Approximate values from a learned model for materials that may not exist (not simulated directly):

ML-r2SCAN+rVV10 run on Rb3Sr3CaB9O19 (P-1, #2) finished: bulk modulus = 54 GPa
an ML model of the study of adsorption in HSE06+D4 (starting from r2SCAN's structures) run on PdRhTe3(11-20) surface (P63mc, #186) finished: E_ads(H) from HSE06+D4 = -0.16 eV
ML-r2SCAN+rVV10 run on monolayer PtS2 on NiAl(110) finished: work of adhesion W_adh for rigid separation = 1.35 J m-2
ML-r2SCAN+rVV10 run on Ba2Si7O16(12-35) surface (R-3, #148) finished: specific surface energy = 1.24 J m-2
ML-DFT (PBEsol) run on Cu3AlS4 (I-42m, #121) finished: room-temperature resistivity = 32.4 μΩ cm
ML-r2SCAN with HSE06 band edges run on TiO2 (P42/mnm, #136), Pa(Ti) center, in the growth that favours it most (remark: further charges may be stable) finished: defect formation energy with E_F halfway between the VBM and CBM = 1.46 eV
ML-r2SCAN meta-GGA run on amorphous 84TiO2·16SiO2 (remark: a learned potential made the glass) finished: static relative permittivity = 22.6
ML-RPBE run on Pd2AgSb2 (C2/m), (111) surface finished: energy of hydrogen adsorption with the revised Perdew–Burke–Ernzerhof (RPBE) functional = 0.29 eV